Surrogate-model predictions

compound	theory	interfacial work of separation [J/m2]
P42/mnm RuO2(100) on Fd-3m Pd13Te3(100)	surrogate r²SCAN+rVV10	1.83
Pm-3m NbO(110) on I41/amd Sn(110)	surrogate r²SCAN+rVV10	1.97